Estimates for ideal, clean interfaces

| crystal | theory | remark | work of separation [J/m²] |
|---|---|---|---|
| TiC (100)/TiTc (110) interface | ML-estimated r2SCAN+rVV10 | - | 4.1 |
| P63/mmc TaS2(0001) on Fm-3m Mg2Si(111) | ML-estimated r2SCAN+rVV10 | this method failed a lab check: work of separation | 1.17 |
| Fddd TiSi2(001) on I-42m Cu2CdGeSe4(001) | ML-estimated r2SCAN+rVV10 | this method failed a lab check: work of separation | 1.41 |
| Ga2Se3 (010)/Bi2Sn2O7 (110) interface | ML-estimated r2SCAN+rVV10 | - | 0.72 |
| Ir (001)/K-terminated cubic perovskite-structured KMgF3 (001) interface | ML-estimated r2SCAN+rVV10 | this method failed a lab check: a work of adhesion's change between two substrates | 0.42 |
| monoclinic MoO2 (10-1)/β-Co (111) interface | ML-estimated r2SCAN+rVV10 | - | 2.09 |
| I4/mcm Co2B(110) on P63/mmc MoS2(0001) | ML-estimated r2SCAN+rVV10 | this method failed a lab check: work of separation | 1.74 |
| P-3m1 Sc2C(01-11) on P63/mmc Hf(0001) | ML-estimated r2SCAN+rVV10 | - | 3.04 |
| Ni3C (01-12)/TiRe (111) interface | ML-estimated r2SCAN+rVV10 | - | 5.05 |
| Pt3Si (11-1)/SrPd5 (0001) interface | ML-estimated r2SCAN+rVV10 | - | 3.54 |
| VTc (111)/Sb2Te2Se (0001) interface | ML-estimated r2SCAN+rVV10 | this method failed a lab check: work of separation | 2.27 |
| RuAl (111)/Cu2MgSiS4 (010) interface | ML-estimated r2SCAN+rVV10 | this method failed a lab check: work of separation | 1.97 |
| MgI2 (01-11)/BaH2 (100) interface | ML-estimated r2SCAN+rVV10 | - | 0.79 |
| TiO2 (100) (P42/mnm)/ZnCN2 (100) interface | ML-estimated r2SCAN+rVV10 | - | 0.46 |
| Si (100)/Ga2AsP (100) [zincblende (110)] interface | ML-estimated r2SCAN+rVV10 | - | 1.74 |
| Imma BaAg2(112) on Pnma IrSi(101) | ML-estimated r2SCAN+rVV10 | - | 2.1 |
| SrMg (111)/BaAl2O4 (10-10) interface | ML-estimated r2SCAN+rVV10 | this method failed a lab check: work of separation | 1.8 |
| Ti(0001) on B-ended VB2(0001) (aluminium diboride structure) | ML-estimated r2SCAN+rVV10 | this method has passed no lab check, and failed one on pairs that react | 8.08 |
| BaMoO3 (111)/ZrS2 (0001) interface | ML-estimated r2SCAN+rVV10 | this method failed a lab check: work of separation | 1.95 |
| Pd3Te2 (110)/NaLuS2 (10-14) interface | ML-estimated r2SCAN+rVV10 | this method failed a lab check: work of separation | 0.67 |
| NiB (110)/Cr3Si (100) interface | ML-estimated r2SCAN+rVV10 | - | 4.39 |
| I41md NbP(001) on P6/mmm LaGa2(10-12) | ML-estimated r2SCAN+rVV10 | - | 2.7 |
| hexagonal Co (0001)/MoP (0001) interface | ML-estimated r2SCAN+rVV10 | - | 4.87 |
| As2Te3 (001)/Sr2GeSe4 (010) interface | ML-estimated r2SCAN+rVV10 | - | 0.41 |
| P63/mmc Zr(10-10) on I41/amd Sn(100) | ML-estimated r2SCAN+rVV10 | - | 2.82 |
| ErMg (111)/PtAl (111) interface | ML-estimated r2SCAN+rVV10 | - | 3.64 |
| Zr3Te (110)/LaCd (110) interface | ML-estimated r2SCAN+rVV10 | - | 2.49 |
| CuPd (110)/zabuyelite-structured Li2CO3 (001) interface | ML-estimated r2SCAN+rVV10 | this method failed a lab check: a work of adhesion's change between two substrates | 0.51 |
| R-3m Ti5Al2C3(0001) on Pna21 MgGeN2(010) | ML-estimated r2SCAN+rVV10 | this method failed a lab check: work of separation | 3.12 |
| Sr2Si (010)/BaCu2Se2 (001) interface | ML-estimated r2SCAN+rVV10 | - | 2.29 |
| Ca (001)/anti-CdI2-structured Ta2C (0001) interface | ML-estimated r2SCAN+rVV10 | this method has passed no lab check, and failed one on pairs that react | 2.14 |
| MgI2 (0001)/PbSe (111) interface | ML-estimated r2SCAN+rVV10 | - | 0.2 |